Predictions of a model fitted to DFT for real and hypothetical materials (not simulated directly):

FeSn₄₈C₁₆O₇ (Pnnm) | ML-r²SCAN | mean atomic volume: 22.0 Å^3/atom